Machine-learning estimates, not calculations

| Formula | Method | Remark | Result |
|---|---|---|---|
| rhombohedral strontium nitride iodide (0001) with an orthorhombic Ti$_{9}$Se$_{2}$(100) overlayer | estimated r2SCAN+rVV10 | this method failed a lab check: work of separation | separation work 0.7 J m-2 |
| cubic cesium bromide (110) with an antifluorite potassium sulfide (110) overlayer | estimated r2SCAN+rVV10 | - | separation work 0.3 J m-2 |
| Fd-3m LaPt2(111) on Imma BaAg2(011) | estimated r2SCAN+rVV10 | - | separation work 1.4 J m-2 |
| orthorhombic Ru$_{2}$Si(100) with a hexagonal LiPd(10$\bar{1}$0) overlayer | estimated r2SCAN+rVV10 | - | separation work 3.7 J m-2 |
| orthorhombic tungsten ditelluride (001) with an α-Tl(10$\bar{1}$1) overlayer | estimated r2SCAN+rVV10 | - | separation work 0.6 J m-2 |
| osmium(0001) on top of orthorhombic perovskite-type strontium hafnate (001) | estimated r2SCAN+rVV10 | this method failed a lab check: a work of adhesion's change between two substrates | ideal work of separation (W$_{sep}$) 1.5 J m-2 |
| vanadium(110) on top of ilmenite-type magnesium titanate (0001) | estimated r2SCAN+rVV10 | this method failed a lab check: a work of adhesion's change between two substrates | ideal work of separation (W$_{sep}$) 2.1 J m-2 |
| cubic Laves phase NdMg$_{2}$(111) with a B2 PrHg(111) overlayer | estimated r2SCAN+rVV10 | - | separation work 2 J m-2 |
| orthorhombic palladium diselenide (001) with a tetragonal diplatinum silicide (100) overlayer | estimated r2SCAN+rVV10 | this method failed a lab check: work of separation | separation work 1.1 J m-2 |
| monoclinic molybdenum ditelluride (001) with a monoclinic tantalum diantimonide (10$\bar{1}$) overlayer | estimated r2SCAN+rVV10 | - | separation work 0.3 J m-2 |
| trigonal silver subfluoride (01$\bar{1}$1) with a TiAl3-type NbGa$_{3}$(101) overlayer | estimated r2SCAN+rVV10 | - | separation work 2 J m-2 |
| tetragonal tantalum dioxide (110) with a hexagonal molybdenum phosphide (10$\bar{1}$0) overlayer | estimated r2SCAN+rVV10 | - | separation work 1.4 J m-2 |